Estimated by a model fitted to DFT

[ML-predicted HSE06] monoclinic HfO2, nearest-neighbor pair of phosphorus at an oxygen site and fluorine replacing an oxygen atom (remark: shallow levels aren't counted): (+6/+4) level measured from the valence band maximum = 1.73 eV